# Learned estimates of DFT results for possibly hypothetical materials (not simulated directly)

Calculations on a C-for-O substitution (C_O) in lutetium tungsten oxide Lu₂WO₆ (#19) with ML-r²SCAN with HSE06 band edges (remark: further charges may be stable) yield a (+1/0) donor level above the valence band of 3.25 eV.
Calculations on antisite Cl on the O sublattice (Cl_O) in ErSc₂O₄Cl (#123) with ML-r²SCAN with HSE06 band edges (remark: further charges may be stable; 4f levels left out) yield a (+1/0) donor level above the valence band of 4.70 eV.
Calculations on a vanadium-for-La substitution in LaOF (#166) with ML-hybrid DFT (HSE06) (remark: further charges may be stable) yield a (+1/0) donor level above the valence band of 3.14 eV.
With ML-r²SCAN with HSE06 band edges, we obtain for a Li self-interstitial (Liᵢ) in lithium magnesium zinc phosphide Li₅Mg₂Zn₃P₅ (#33) (remark: further charges may be stable) a (+1/0) donor level above the valence band of 1.89 eV.
Calculations on a Cl-for-Se substitution (Cl_Se) in lanthanum selenide LaSe₂ (#14) with ML-hybrid DFT (HSE06) (remark: further charges may be stable) yield a (+1/0) donor level above the valence band of 0.66 eV.
With ML-hybrid DFT (HSE06), we obtain for an I-for-Se substitution (I_Se) in rubidium selenide Rb₂Se (#225) (remark: further charges may be stable) a (+1/0) donor level above the valence band of 2.71 eV.
Calculations on a K-for-Ba substitution (K_Ba) in barium strontium oxide BaSr₂O₃ (#71) with ML-DD-RSH-CAM (remark: further charges may be stable) yield a (+1/0) donor level above the valence band of 0.78 eV.
Calculations on F on O's site in LiNb3O8 (Cmcm) with ML-r²SCAN with HSE06 band edges (remark: further charges may be stable) yield a (+1/0) donor level above the valence band of 3.89 eV.
Calculations on a Eu-for-Zn substitution (Eu_Zn) in ordered Mg₀.₂₅Zn₀.₇₅Se (#121) with ML-r²SCAN with HSE06 band edges (remark: further charges may be stable) yield a (+1/0) donor level above the valence band of 0.73 eV.
Calculations on interstitial H in Sr6HfGa2N7 (P1) with ML-DD-RSH-CAM (remark: further charges may be stable) yield a (+1/0) donor level above the valence band of 1.40 eV.
Calculations on a Mn-for-Li substitution (Mn_Li) in LiMoAsS (#186) with ML-hybrid DFT (HSE06) (remark: further charges may be stable) yield a (+1/0) donor level above the valence band of 0.99 eV.
With ML-r²SCAN with HSE06 band edges, we obtain for a Pt-for-Ni substitution (Pt_Ni) in BaNi(CO₃)₂ (#167) (remark: further charges may be stable) a (+1/0) donor level above the valence band of 1.90 eV.
With ML-hybrid DFT (HSE06), we obtain for a Cl-for-S substitution (Cl_S) in erbium hafnium sulfide Er₂HfS₅ (#62) (remark: further charges may be stable; 4f levels left out) a (+1/0) donor level above the valence band of 2.05 eV.
With ML-r²SCAN with HSE06 band edges, we obtain for a Pt-for-O substitution (Pt_O) in KLi₄AsO₅ (#2) (remark: further charges may be stable) a (+1/0) donor level above the valence band of 2.43 eV.
With ML-r²SCAN+rVV10 with HSE06 band edges, we obtain for a Si-for-Ga substitution (Si_Ga) in silver magnesium gallium telluride AgMg₂GaTe₄ (#121) (remark: further charges may be stable) a (+1/0) donor level above the valence band of 1.64 eV.
With ML-hybrid DFT (HSE06), we obtain for a Cl-for-S substitution (Cl_S) in rubidium silver sulfide RbAg₃S₂ (#12) (remark: further charges may be stable) a (+1/0) donor level above the valence band of 1.15 eV.